Estimated by a model fitted to DFT

Task: estimate the ML-estimated r²SCAN+rVV10 result for P63/mmc MnSb(10-10) on Pm-3m ScRh3(100).
Answer: ideal work of separation (W_sep) 3.23 J/m²

Task: estimate the ML-estimated r²SCAN+rVV10 result for the Ir (111)–MgF2 (110) (rutile structure) interface (remark: this method failed a lab check: a work of adhesion's change between two substrates).
Answer: separation work 0.59 J/m²

Q: What does ML-estimated r²SCAN+rVV10 give for P-3m1 Ta2C(0001) on Pnma Cs2S(100) (remark: this method failed a lab check: work of separation)?
A: The ideal work of separation (W_sep) is 0.55 J/m².

Task: estimate the ML-estimated r²SCAN+rVV10 result for a rhombohedral CaSnF6 (01-12)/rhombohedral CaPdF6 (01-12) junction.
Answer: ideal work of separation (W_sep) 0.94 J/m²

Task: estimate the ML-estimated r²SCAN+rVV10 result for Cmcm TiSi2(010) on P213 RhSi(100).
Answer: ideal work of separation (W_sep) 3.06 J/m²

Q: What does ML-estimated r²SCAN+rVV10 give for the K (110)–HfO2 (110) (polar orthorhombic hafnia structure) interface (remark: this method failed a lab check: a work of adhesion's change between two substrates)?
A: The separation work is 0.7 J/m².

Q: What does ML-estimated r²SCAN+rVV10 give for a rhombohedral CuAlO2 (01-12)/cubic SiC2N4 (100) junction?
A: The ideal work of separation (W_sep) is 1.03 J/m².

Q: What does ML-estimated r²SCAN+rVV10 give for a cubic Ba3SnO (110)/cubic LiBr (110) junction (remark: this method failed a lab check: work of separation)?
A: The ideal work of separation (W_sep) is 0.43 J/m².

Q: What does ML-estimated r²SCAN+rVV10 give for P-3m1 Mg3Sb2(10-11) on Cmcm AgCuS(100)?
A: The ideal work of separation (W_sep) is 0.64 J/m².

Task: estimate the ML-estimated r²SCAN+rVV10 result for I4/mcm CoSn2(100) on Pmmn Ag3Sn(100).
Answer: ideal work of separation (W_sep) 1.37 J/m²

Q: What does ML-estimated r²SCAN+rVV10 give for a tetragonal W5Si3 (110)/hexagonal LiPd (0001) junction?
A: The ideal work of separation (W_sep) is 3.71 J/m².

Q: What does ML-estimated r²SCAN+rVV10 give for a TiSi2 (010) [Cmcm]/cubic NbN (100) junction?
A: The ideal work of separation (W_sep) is 2.6 J/m².

Q: What does ML-estimated r²SCAN+rVV10 give for a monoclinic ZnSiO3 (100)/cubic C (111) junction?
A: The ideal work of separation (W_sep) is 1.47 J/m².

Q: What does ML-estimated r²SCAN+rVV10 give for a tetragonal CoPt (101)/rhombohedral B6O (0001) junction (remark: this method failed a lab check: work of separation)?
A: The ideal work of separation (W_sep) is 3.72 J/m².

Task: estimate the ML-estimated r²SCAN+rVV10 result for Fm-3m Pt(111) on Fm-3m LaH2(110).
Answer: ideal work of separation (W_sep) 2.87 J/m²

Q: What does ML-estimated r²SCAN+rVV10 give for a rhombohedral Ba3V2O8 (01-12)/orthorhombic CaH2 (011) junction?
A: The ideal work of separation (W_sep) is 0.92 J/m².